Estimates, from a fitted model

Columns: ML-estimated average atomic volume [Å³/atom]; ML-estimated rigidity [gigapascals]; ML-estimated energy of formation [eV/atom]; ML-estimated thermal conductivity [W/m·K]
Li3MgCdIn3Se8 25.9, 16, -0.99, 1.89
CsMgSbSe3 31.8, 10, -1.00, 0.54
Sr3Mo2H2O10 14.11, 28, -2.46, 2.17
Ce6TlZn2Se3F17 16.18, 33, -3.56, 1.34
Rb2Zn3In2Sn2Se11 29.0, 14, -0.80, 0.77
ZnSiH5Cl 14.01, 7.3, -0.24, 2.06
Li2Sr2Si4CO16 12.64, 37, -2.79, 1.43
CuI2 32.1, 9, -0.23, 1.48